ML-r²SCAN, quasi-harmonic to first order predicts that Zr3Au4Zn2 (C2/m) has a mean linear thermal expansion at 300 K by r2SCAN of 12 10⁻⁶/K.

ML-DFT-r2SCAN gives Tc<sub>3</sub>Ba/a-HfSiO<sub>4</sub> (remark: a learned potential made the glass) a unrelaxed work of separation of 1.8 J/m².

ML-r²SCAN with HSE06's shift predicts that amorphous Zr59La17Hf13Ti11 oxide (remark: a learned potential made the glass; this method failed a lab check) has a predicted Tauc gap of 4.6 eV.

ML-r²SCAN+rVV10 gives amorphous Sc<sub>0.76</sub>Pb<sub>0.24</sub>O<sub>1.38</sub> (remark: a learned potential made the glass) a Young's modulus of 92 GPa.

ML-DFT-r2SCAN gives LiYPd<sub>2</sub>Sb<sub>2</sub> (P-3m1, trigonal) a phonon-limited resistivity at 300 K of 35 μΩ cm.

ML-r²SCAN+rVV10 gives Pd(AsF<sub>6</sub>)<sub>2</sub> (P-1, triclinic) a bulk modulus of 25 GPa.

ML-r²SCAN on a learned potential's paths predicts that vacancy-mediated barium self-diffusion in Ba<sub>2</sub>In<sub>4</sub>BSb<sub>3</sub>O<sub>14</sub> (Pm, monoclinic) (ion charge: 2, path: the easiest) has a migration barrier of 2.2 eV.

ML-DFT-r2SCAN gives GaO_x-inserted amorphous SiO<sub>2</sub>/HfO<sub>2</sub> at a cation dose of 3.6×10¹⁴ cm⁻² (remark: a learned potential made the glass; this method failed a lab check; the HfO2 is largely crystalline) a threshold shift of 0.13 V.